Estimates, from a fitted model

# ML-estimated thermal conductivity κ [W/(cm K)]; ML-estimated bulk modulus [GPa]
Mg2Ge0.19Si0.81 (#225) = 0.0409 55
LiClO3 = 0.0171 27
Ba2NaScI3Cl5 = 0.0059 22
Mg2FeO4 = 0.063 150
PtCoAs = 0.091 180
Ca0.91Zn0.09O = 0.065 120
SrAg1.45Cu0.3P2 = 0.0319 64
Mn3Sn2Te6 = 0.0117 28